ML estimates for real and hypothetical materials (not simulated directly):

At the ML-HSE06 level, SnTiZrC (space group P-3m1) shows an estimated energy gap of 0.00 eV.
According to ML-PBEsol+U, TiPd3K2S6 (space group I-42m) has an ε_s of 11.5.
At the ML-r²SCAN level, the neutral sulfur vacancy in V2Cu3S8 (space group P21/c) (sulfur-rich environment) shows a formation enthalpy of 0.76 eV.
According to an ML model of a dielectric-dependent hybrid+SOC, LaScO3/Sr0.5Pb0.5SnO3 on BaSnO3(001) (remark: this method failed a lab check) has a conduction band offset E_c(Sr0.5Pb0.5SnO3) − E_c(LaScO3) of -2.56 eV.